Surrogate-model predictions

When Znᵢ-Sn_Zn in zincite (zinc monoxide) is calculated with estimated HSE06, the pair binding energy for Sn_Zn²⁺ + Znᵢ²⁺ -> (Sn_Zn–Znᵢ)⁴⁺ (positive means attraction) is -1.9 eV. We ran estimated HSE06 on Hf_Zn-Al_Ga in indium gallium zinc oxide in #10 (atomically ordered alloy) and found that its pair binding energy for Al_Ga⁰ + Hf_Zn²⁺ -> (Al_Ga–Hf_Zn)²⁺ (positive means attraction) is 0.07 eV. When Coᵢ-Si_Al in alpha-aluminum(III) oxide is calculated with ML-estimated HSE06, the pair binding energy for Si_Al⁺ + Coᵢ²⁺ -> (Si_Al–Coᵢ)³⁺ (positive means attraction) is -0.79 eV. We ran ML-HSE06 on Hᵢ-Sn_Al in w-aluminium nitride and found that its pair binding energy for Sn_Al⁻ + Hᵢ⁻ -> (Sn_Al–Hᵢ)²⁻ (positive means attraction) is -0.09 eV. We ran estimated HSE06 on Sb_Ge-C_Ge in diamond-cubic germanium and found that its pair binding energy for n-type limit, E_F = E_c (positive means attraction) is 0.13 eV. When Va_B-Ta_B in boron nitride in #216 is calculated with estimated HSE06, the pair binding energy for Ta_B⁺ + Va_B³⁻ -> (Ta_B–Va_B)²⁻ (positive means attraction) is 3.67 eV. When Cuᵢ-Fe_Mg in magnesium monoxide in #225 is calculated with estimated HSE06, the pair binding energy for Fe_Mg⁻ + Cuᵢ⁺ -> (Fe_Mg–Cuᵢ)⁰ (positive means attraction) is 1.27 eV. We ran ML-predicted HSE06 on Zn_Cu-In_Cu in cuprite red copper oxide and found that its pair binding energy for In_Cu⁺ + Zn_Cu⁺ -> (In_Cu–Zn_Cu)²⁺ (positive means attraction) is -0.37 eV.